Surrogate-model predictions

Calculations on lanthanum monoselenide (100)/lanthanum oxyfluoride (001) with ML-estimated r2SCAN+rVV10 (remark: this method failed a lab check: work of separation) yield an ideal work of separation of 0.98 J/m^2.
Calculations on titanium diantimonide (101)/copper germanide (100) with ML-estimated r2SCAN+rVV10 yield an ideal work of separation of 1.83 J/m^2.
Calculations on Nb5Ge3 (110)/tellurium trioxide (01-12) with ML-estimated r2SCAN+rVV10 (remark: this method failed a lab check: work of separation) yield an ideal work of separation of 6.71 J/m^2.
With ML-estimated r2SCAN+rVV10, we obtain for scandium(III) sulfide (001)/cesium bromide (110) an ideal work of separation of 0.56 J/m^2.
Calculations on hexagonal molybdenum disulfide (0001)/xenon (111) with ML-estimated r2SCAN+rVV10 yield an ideal work of separation of 0.16 J/m^2.
With ML-estimated r2SCAN+rVV10, we obtain for Nb4AlC3 (0001)/tungsten diselenide (0001) (remark: this method failed a lab check: work of separation) an ideal work of separation of 1.22 J/m^2.
Calculations on aluminum diboride (10-11)/scandium vanadate (100) with ML-estimated r2SCAN+rVV10 (remark: this method failed a lab check: work of separation) yield an ideal work of separation of 0.85 J/m^2.
Calculations on yttrium dodecaboride (111)/manganese aluminum (001) with ML-estimated r2SCAN+rVV10 yield an ideal work of separation of 5.05 J/m^2.
With ML-estimated r2SCAN+rVV10, we obtain for yttrium sesquicarbide (100)/zinc gallium selenide (001) (remark: this method failed a lab check: work of separation) an ideal work of separation of 2.59 J/m^2.
Calculations on iridium oxide (101)/barium molybdate (101) with ML-estimated r2SCAN+rVV10 (remark: this method failed a lab check: work of separation) yield an ideal work of separation of 1.12 J/m^2.
With ML-estimated r2SCAN+rVV10, we obtain for Ba2ZrO4 (001)/magnesium silicon arsenide (001) an ideal work of separation of 1.01 J/m^2.
With ML-estimated r2SCAN+rVV10, we obtain for cubic cesium lead bromide (110)/sodium bifluoride (01-12) an ideal work of separation of 0.27 J/m^2.